{"formula": "Fe50B29Al11Mo10 amorphous alloy", "xc": "ML-r2SCAN meta-GGA", "remark": "a learned potential made the glass; the modulus is about 15% above a fully relaxed glass's", "elastic modulus (E) [GPa]": 191}